Surrogate-model predictions

ML-HSE06 gives one F atom in place of a host O atom directly beside the Cu_i defect in tetragonal SnO a defect-pair binding energy for F_O(+1) + Cu_i(+1) → F_O–Cu_i(+2) of -0.19 eV. ML-predicted HSE06 gives C on B's site next to interstitial Li in hexagonal BN an energy released by the reaction C_B(0) + Li_i(+1) → C_B–Li_i(+1) of 0.25 eV.